Estimated by a model fitted to DFT

- Sc2O3 (space group Ia-3), migration of interstitial Ca, bixbyite, charge +2: surrogate r2SCAN rate-limiting migration barrier 1.83 eV
- β-Ga2O3 (space group C2/m), Cu_i-Ga_i pair: surrogate HSE06 binding energy (positive if they attract) (between neutral defects) 1.21 eV